Estimates, from a fitted model

# ML-estimated lattice constant a [Angstrom]
Ni3Mn4GaO12 (Im-3) | 7.54
Al3Ba2Ge (P6_3/mmc) | 5.086
Ir12Dy2P7 (P-6) | 8.22
IrCdBa2O6 (Fm-3m) | 7.94
HAgMnO2 (I4/mmm) | 3.997
Al7Mn3Lu3Si5 (P6_3/mmc) | 7.78
Co2.5Ni0.5O4 (Fd-3m) | 8.22
Fe2InSc (Fm-3m) | 6.307
half-Heusler AuPbLa | 6.47
K3LuTa2O8 (P-3) | 6.215
Zr4.25Ti0.75Ge3Ru0.5 (P6_3/mcm) | 8.14
NdKO2 (R-3m) | 3.604
Pr0.94Dy0.06CrGe3 (P6_3/mmc) | 6.63
GdH6Sn6 (P6/mmm) | 6.48
FeScCa4 (F-43m) | 10.31
La2CuSe3F (F-43m) | 6.71